Machine-learning estimates, not calculations

| compound | method | remark | ideal work of separation [J m⁻²] |
|---|---|---|---|
| Nb3Te(111) with a silver(111) overlayer | surrogate r²SCAN+rVV10 | - | 2.46 |
| tetragonal barium titanate (100) with a Ru2B3(10-12) overlayer | surrogate r²SCAN+rVV10 | this method failed a lab check: work of separation | 2.47 |
| lithium telluride (110) with a HoNiSb(110) overlayer | surrogate r²SCAN+rVV10 | - | 1.19 |
| Nb3B4(001) with a zirconium monosilicide (010) overlayer | surrogate r²SCAN+rVV10 | - | 3.76 |
| ZrIr3(100) with a Pt2Si3(10-10) overlayer | surrogate r²SCAN+rVV10 | - | 4.67 |
| barium nickelate (10-10) with a cubic lanthanum aluminate (110) overlayer | surrogate r²SCAN+rVV10 | - | 0.98 |
| RbHoS2(0001) with a Sr4P2O(110) overlayer | surrogate r²SCAN+rVV10 | - | 0.81 |
| InGaSb2(100) [zincblende (110)] with an InGaP2(112) [zincblende (110)] overlayer | surrogate r²SCAN+rVV10 | - | 0.71 |
| bismuth selenide (0001) with a Th2N2Te(101) overlayer | surrogate r²SCAN+rVV10 | - | 0.59 |
| iridium(001) bonded to molybdenum monocarbide (10−11) (tungsten carbide type) | surrogate r²SCAN+rVV10 | this method has passed no lab check, and failed one on pairs that react | 5.48 |
| boron arsenide (111)A with an ε-GaSe(0001) overlayer | surrogate r²SCAN+rVV10 | - | 0.28 |
| BaAg5(11-21) with a MgPd(110) overlayer | surrogate r²SCAN+rVV10 | - | 1.79 |